Output of a DFT surrogate (not simulated directly)

crystal, symmetry, method, vibrational contribution to the free energy at 1000 K [meV per atom]
MgTm6S8, "Fm-3m, no. 225", ML-r²SCAN, -371
N4H6Hg2O6, "P1, no. 1", ML-r²SCAN+U+rVV10, -100
MnCs4Cl6, "P4/mnc, no. 128", ML-r²SCAN+U+rVV10, -533
In8IrZr2, "Cm, no. 8", ML-r²SCAN, -489
Hf7Sn3Se5, P4/mbm, ML-r²SCAN+rVV10, -450
PdHoGe2, "Immm, no. 71", ML-r²SCAN, -442
Cu3GeO10P2, "P2_1/m, no. 11", ML-r²SCAN, -175
Bi5Ba3Rb3Se3, "Fdd2, no. 43", ML-r²SCAN+rVV10, -597
SnF3, "P-1, no. 2", ML-r²SCAN+rVV10, -330
LaTeO, "C2/m, no. 12", ML-r²SCAN, -402
KCa(CO3)F (potassium calcium fluorocarbonate), "P-6c2, no. 188", ML-r²SCAN+U, -233
Sn3In2Rb2Te6O22, "P-1, no. 2", ML-r²SCAN, -264